Approximate values: calculated results with some random noise added.

For a complex of a native O interstitial and an interstitial H atom in quartz (silica) (P3221), the binding energy (positive if they attract) (H_i(+1) + O_i(-2) → H_i–O_i(-1)) at the approximate HSE06 level of theory is about 4.4 eV.
The approximate HSE06 number for the binding energy (positive if they attract) (Zr_Al(+1) + Zr_Al(+1) → Zr_Al–Zr_Al(+2)) of a complex of Zr on the Al site and Zr on the Al site in sapphire (alumina) is -0.37 eV.
The table lists the approximate r²SCAN binding energy (positive if they attract) (La_Al(+1) + H_i(+1) → La_Al–H_i(+2)) for a complex of an interstitial H atom and La on the Al site in alpha-alumina (R-3c) as -0.10 eV.
The approximate PBE0 prediction for the binding energy (positive if they attract) (Be_Ga(-1) + Zn_Ga(-1) → Be_Ga–Zn_Ga(-2)) of a complex of Zn on the Ga site and Be on the Ga site in beta-gallium oxide (C2/m) is about -0.54 eV.
Approximate HSE06 predicts the binding energy (positive if they attract) (Fermi level at mid-gap) for a complex of Y on the La site and Hf on the La site in hexagonal lanthanum oxide to be about 0.03 eV.
